Neither calculated nor measured, every value below is a machine-learned model's estimate of what the named method would find. Some random noise has been added.

Turning to a cluster of one N and two Ge substituted next to a vacancy in diamond cubic Si, the ML-estimated hybrid DFT (HSE06) total complex binding energy (summed formation energies of the neutral constituents minus that of the neutral cluster) amounts to 3.44 eV.
The Eb (positive = bound) for neutral pair from neutral constituents for the Li–Pt complex (Li_i–Pt_i) in zinc blende SiGe (F-43m, an ordered alloy), according to ML-estimated hybrid DFT (HSE06), is 0.7 eV.
Within the ML-estimated hybrid DFT (HSE06) approximation, the E_bind (positive if bound) for neutral defects for an interstitial Cl atom paired with substitutional Cu (Clᵢ–Cu_Ge) in α-germanium takes the value 0.88 eV.
The total vacancy-dopant binding energy obtained with ML-estimated hybrid DFT (HSE06) for a vacant site bordered by one Bi and one Ge in substitutional positions in diamond cubic Si (Fd-3m) (remark: all defects neutral) is 2.36 eV.
